Estimates, from a fitted model

Each compound, then its ML-estimated heat of formation [eV/atom]
lutetium(III) selenide (Lu2Se3) = -2.02
Li3Pd2 = -0.38
AlLu = -0.45
La3B22 = -0.49
K5TaPt2O9 = -1.79
BiCa = -0.88
RbAuI4 = -0.63
Ge7Bi12Sb2Te28 = -0.21